Within ML-r2SCAN and r2SCAN+rVV10, Cl3 Cs1 (space group Pnma, orthorhombic) is found to have an electronic permittivity of 3.0. cubic Ca2Ge was studied in ML-r²SCAN, where its electronic permittivity by r2SCAN equals 10. Within ML-HSE06, B1 Ba1 S4 Y1 (space group P2_1/m, monoclinic) is found to have an electronic permittivity of 5.2. Within ML-HSE06, Al5 Bi3 O12 (space group Ia-3d, cubic) is found to have an electronic permittivity of 4.4. BaI2 (space group Pnma) was studied in ML-HSE06, where its electronic permittivity equals 4.0. Within ML-r2SCAN+U and HSE06, Mn2VSbO6 (space group P21/c) is found to have an electronic permittivity of 4.5. Within ML-r²SCAN, Ba4 Hg1 O28 Ta8 Zn3 (space group P222, orthorhombic) is found to have an electronic permittivity of 4.7. Within ML-r²SCAN, Ba4 Se1 Te3 (space group Cmmm, orthorhombic) is found to have an electronic permittivity by r2SCAN of 5.2. Within ML-r2SCAN and HSE06, Cd4 Mn2 Se7 Si1 Te1 (space group Pnma, orthorhombic) is found to have an electronic permittivity of 6.0. Within ML-HSE06, NdOBr (space group P4/nmm) is found to have an electronic permittivity of 4.1. Within ML-HSE06, Ag2 F6 Sn1 (space group C2/m, monoclinic) is found to have an electronic permittivity of 2.4. Within ML-HSE06, Ag4 O7 V2 (space group C2/c, monoclinic) is found to have an electronic permittivity of 4.7. Au1 Co3 Mg2 O8 (space group R3m, rhombohedral) was studied in ML-r2SCAN+U and HSE06, where its electronic permittivity equals 6.5. As1 Cd1 Hg1 P3 Sn2 (space group R3, rhombohedral) was studied in ML-HSE06, where its electronic permittivity equals 12. Ga1 In2 P3 (space group Cc, monoclinic) was studied in ML-HSE06, where its electronic permittivity equals 9. Within ML-r²SCAN, Ag2AlBO4 (space group I-4) is found to have an electronic permittivity of 4.2. Within ML-r²SCAN, Ca2 Nb2 O7 (space group Cc, monoclinic) is found to have an electronic permittivity of 4.6. Cl4 Rb2 S1 (space group I4/mmm, tetragonal) was studied in ML-r²SCAN, where its electronic permittivity by r2SCAN equals 2.8. As27 Ir1 Os12 P9 Sb2 Th3 (space group P-1, triclinic) was studied in ML-r²SCAN, where its electronic permittivity equals 20. LiZnSiO3(OH) (space group P212121) was studied in ML-r²SCAN, where its electronic permittivity equals 2.7. Within ML-HSE06, Ba3 Ni2 O12 Sr1 Te2 (space group C2/m, monoclinic) is found to have an electronic permittivity of 3.9. Within ML-r2SCAN+U and HSE06, Ca2 Hf1 Mn1 O6 (space group P2_1/c, monoclinic) is found to have an electronic permittivity of 4.8. Within ML-HSE06, F4 Gd1 Na1 (space group P1, triclinic) is found to have an electronic permittivity of 2.2. Within ML-r²SCAN, C2H13B11KNO (space group C2/m) is found to have an electronic permittivity by r2SCAN of 2.6.